# A fitted model's guesses for known or invented materials

1. Ti2PbO6 (Pbcn, orthorhombic), native O interstitial, in the growth environment that most promotes this defect: ML-r2SCAN with HSE06 band edges (remark: further charges may be stable) defect formation energy of the +2 charge state for EF at the valence band edge 0.38 eV
2. Ag2BeGeTe4 (I-4), Te vacancy, in the growth that favours it most: ML-r2SCAN with HSE06 band edges (remark: further charges may be stable) defect formation energy of the +2 charge state for EF at the valence band edge 1.98 eV
3. Mg3HgGe4Se12 (P-1, triclinic), native Se interstitial, in the growth environment that most promotes this defect: ML-r2SCAN+rVV10 with HSE06 band edges (remark: further charges may be stable) defect formation energy of the +2 charge state for EF at the valence band edge 0.30 eV
4. Cs2KInAs2 (Ibam), As on Cs's site, in the growth that favours it most: ML-r2SCAN+rVV10 with HSE06 band edges (remark: further charges may be stable) defect formation energy of the +2 charge state for EF at the valence band edge 0.89 eV